Machine-learning estimates, not calculations

## orthorhombic Sc2S3 (001) on top of TiO2 (101) [I41/amd]
surrogate r2SCAN+rVV10 results
work of separation: 1.13 J/m2

## CuAu(101) on CaMoO4(001) (scheelite structure)
surrogate r2SCAN+rVV10 results
remark: this method failed a lab check: a work of adhesion's change between two substrates
work of separation: 0.52 J/m2

## orthorhombic AuSn4 (010) on top of L10 NbIr (101)
surrogate r2SCAN+rVV10 results
work of separation: 2.5 J/m2

## C40 TaGe2 (0001) on top of tetragonal Cu2HgSiTe4 (001)
surrogate r2SCAN+rVV10 results
remark: this method failed a lab check: work of separation
work of separation: 1.25 J/m2